Surrogate-model predictions

## Pmmn TaNi3(010) on I4/mcm Co2B(110)
estimated r2SCAN+rVV10 results
work of separation: 5 J/m²

## hexagonal Si3N4(0001) with a MAX-phase V2GaC(0001) overlayer
estimated r2SCAN+rVV10 results
remark: this method failed a lab check: work of separation
work of separation: 4.4 J/m²

## orthorhombic Ta5B6(010) with a hexagonal WN(0001) overlayer
estimated r2SCAN+rVV10 results
work of separation: 6.8 J/m²

## palmierite-type Sr3V2O8(0001) with a trigonal Sc2C(0001) overlayer
estimated r2SCAN+rVV10 results
remark: this method failed a lab check: work of separation
work of separation: 1.2 J/m²

## cubic BaZrO3(110) with an orthorhombic RuAs2(010) overlayer
estimated r2SCAN+rVV10 results
work of separation: 0.8 J/m²

## rhombohedral Ti5Al2C3(0001) with a tetragonal Nb3B2(111) overlayer
estimated r2SCAN+rVV10 results
work of separation: 4.7 J/m²

## hexagonal Sr3GaN3(10-11) with a trigonal BaMg2Sb2(10-11) overlayer
estimated r2SCAN+rVV10 results
work of separation: 1 J/m²

## α-cristobalite-type SiO2(111) covered by Pd(001)
estimated r2SCAN+rVV10 results
remark: this method failed a lab check: a work of adhesion's change between two substrates
work of separation: 0.9 J/m²

## Cmcm FeAl6(100) on Fm-3m SrS(100)
estimated r2SCAN+rVV10 results
remark: this method failed a lab check: work of separation
work of separation: 0.6 J/m²

## tetragonal BaAl2Te4(100) with a tetragonal Hf2Si(101) overlayer
estimated r2SCAN+rVV10 results
remark: this method failed a lab check: work of separation
work of separation: 1.5 J/m²

## hexagonal WN(10-10) with a cubic FeRh(100) overlayer
estimated r2SCAN+rVV10 results
work of separation: 4.6 J/m²

## Pm-3m ZrRu(100) on Pm-3n Mo3Ge(110)
estimated r2SCAN+rVV10 results
work of separation: 5.3 J/m²